Wherever a method is named below, the value is a machine-learned estimate of what it would give, not a calculation or measurement. Some random noise has been added.

Within the ML-r2SCAN approximation, the work of separation for Os (0001) bonded to Ni2Si (210) with 8.1 nitrogen atoms per square nanometre in between (remark: not checked against measurements) takes the value 1.84 J/m².
This section concerns Au (111) on NiGe (011) with sulfur at 0.53 monolayer coverage trapped beneath the film (remark: this method has passed no lab check, and failed one on pairs that react), whose relaxed separation work in ML-r2SCAN+rVV10 is 0.5 J/m².
Density functional theory with ML-r2SCAN+rVV10 puts the relaxed interfacial work of separation for Sn (100) deposited over an amount of magnesium equivalent to 1.00 ML on W-terminated WC (0001) (remark: this method has passed no lab check, and failed one on pairs that react) at 1.9 J/m².
As for Rh (111) on α-cristobalite-structured SiO2 (101) with 3.7 fluorine atoms per square nanometre between them (remark: not checked against measurements), the relaxed film-substrate work of separation with ML-r2SCAN comes out at 0.45 J/m².
When Pd (111) on Al-terminated LiAlO2 (101) with 4.8 fluorine atoms per square nanometre trapped beneath the film (remark: not checked against measurements) is treated with ML-r2SCAN, the relaxed work of adhesion is about 1.7 J/m².
What does ML-r2SCAN+rVV10 give for the relaxed separation work (lower of the values for leaving the impurity on the film or on the substrate) of the Bi (0001)/MoO2 (-101) junction incorporating 3.0 atoms of sulfur per square nanometre (remark: this method has passed no lab check, and failed one on pairs that react)? 0.2 J/m².
With the ML-r2SCAN functional, the relaxed film-substrate work of separation for MgO (001) covered first with oxygen at an areal density of 9.9 nm^-2 and then with Ta (110) (remark: not checked against measurements) works out to about 0.08 J/m².
The entry for the Cd (0001)/tetragonal zirconia-structured HfO2 (001) junction incorporating oxygen at a coverage of 0.58 ML (remark: this method failed a lab check: a work of adhesion's change between two substrates) records the ML-r2SCAN+rVV10 relaxed separation work as about 0.6 J/m².
Density functional theory with ML-r2SCAN+rVV10 puts the relaxed separation energy per unit area for β-gallia-structured Al2O3 (100) covered first with 8.2e14 fluorine atoms per square centimetre and then with Sb (0001) (remark: this method failed a lab check: a work of adhesion's change between two substrates) at about 0.33 J/m².
Result for bixbyite-structured In2O3 (110) covered first with 2.1 chlorine atoms per square nanometre and then with AgMg (110) (remark: this method failed a lab check: a work of adhesion's change between two substrates), ML-r2SCAN+rVV10 level, separation energy per unit area (after relaxation, impurity kept on the side that minimizes the energy): 1.6 J/m².
Property: relaxed film-substrate work of separation; system: the Cu (001)/V2C (111) boundary decorated with carbon at an areal density of 10.1 nm^-2 (remark: this method has passed no lab check, and failed one on pairs that react); ML-r2SCAN+rVV10 value: 2.5 J/m².
Note on Ga (010) bonded to Y2O3 (110) with 3.8e14 nitrogen atoms per square centimetre in between (remark: this method failed a lab check: a work of adhesion's change between two substrates): relaxed separation work with ML-r2SCAN+rVV10 is 1.60 J/m².
For NiSi2 (111) covered first with 9.0 atoms of phosphorus per square nanometre and then with TiAl (101) (remark: this method has passed no lab check, and failed one on pairs that react), the work of separation after relaxation at the ML-r2SCAN+rVV10 level of theory is 1.3 J/m².
The ML-r2SCAN interfacial work of separation (both surfaces relaxed, impurity retained by the one that binds it more strongly) for RuAl (110) on Sr-terminated SrHfO3 (101) with boron at a dose of 5.3e14 cm^-2 trapped beneath the film (remark: not checked against measurements) is 2.08 J/m².
In this work, the work of separation after relaxation for the K (110)/TiN (110) interface with 4.4 atoms/nm² of nitrogen (remark: not checked against measurements) at the ML-r2SCAN level is 1.64 J/m².
For Nb2O5 (111) coated with Sn (100), with silicon at an areal density of 9.9 nm^-2 at the boundary (remark: this method failed a lab check: a work of adhesion's change between two substrates), the relaxed work of separation (cost per unit area of detaching the film, with the impurity on the more favourable face) at the ML-r2SCAN+rVV10 level of theory is 1.08 J/m².
The ML-r2SCAN data give the relaxed interfacial work of separation for the interface between Pt (111) and InTaO4 (-111) containing carbon impurities at 6.3e14 cm⁻² (remark: not checked against measurements) as 0.8 J/m².
